Estimated by a model fitted to DFT

We ran estimated r2SCAN+rVV10 on trigonal titanium diselenide (0001) on rhombohedral cadmium chloride (0001) (remark: this method failed a lab check: work of separation) and found that its ideal work of separation is 0.2 J/m².
We ran estimated r2SCAN+rVV10 on Fm-3m Pt(100) on Pbam Pb3O4(100) (remark: this method failed a lab check: work of separation) and found that its ideal work of separation is 1.5 J/m².
We ran estimated r2SCAN+rVV10 on P63/mmc PtSn(10-10) on P63/m Nb3S4(11-20) and found that its ideal work of separation is 0.8 J/m².
When cubic scandium antimonide (100) on cubic Ir3Ge7 (100) is calculated with estimated r2SCAN+rVV10, the ideal work of separation is 1.3 J/m².